Calculated results with some random noise added

| formula | space group | case | theory | remark | result |
|---|---|---|---|---|---|
| 4H-SiC | - | pair made of substitutional Be on the Si site and an O interstitial | approximate HSE06 hybrid DFT | Be_Si–O_i can rearrange into a lower defect; at or just beyond a band edge in HSE06 | donor ionization energy (+/0) 3.34 eV |
| θ-Al2O3 | - | Fe–vacancy pair moving on the Al sublattice, q = -3, unpaired electrons: 5 | approximate r2SCAN meta-GGA | - | migration barrier along [0 1 0] 3.19 eV |
| ordered Hf0.5Zr0.5O2 | Pc, #7 | pair made of substitutional Ta on the Hf site and an O vacancy, alloy with ordered site occupancy | approximate HSE06 hybrid DFT | - | E_bind (energy released on pairing) for (Ta_Hf–V_O)^{•••} formed from Ta_Hf^{•} + V_O^{••} -0.24 eV |
| monoclinic HfO2 | P21/c | Sc on Hf's site next to interstitial Cu | approximate HSE06 hybrid DFT | - | donor level (+/0) above Ev 2.65 eV |